Estimates, from a fitted model

Columns: ML-estimated Debye temperature [kelvin]; ML-estimated ΔH_f [eV/at.]
Dy0.9Pr0.1Ir3As2, 274 -0.67
Yb3Cr6Sn5, 239 -0.30
Ni2Ga, 364 -0.36
rubidium hydrosulfide (RbSH), 175 -0.90
CsCd2Se3, 150 -0.91
Ca0.69Sr0.31Pd3P, 234 -0.85
KLi12Te3N2 (P21/c), 327 -0.81
Zn2Na3SbO6, 477 -1.87